A fitted model's guesses for real and hypothetical materials (not simulated directly)

Calculations on SrNi$_2$Al$_2$ in P4/nmm, tetragonal with ML-r2SCAN meta-GGA yield a ρλ product along the best axis of 10 ×10⁻¹⁶ Ω m².
With ML-r2SCAN meta-GGA, we obtain for Zn2RhSbO6 in P21/c an ionic dielectric constant ε$_{ion}$ of 11.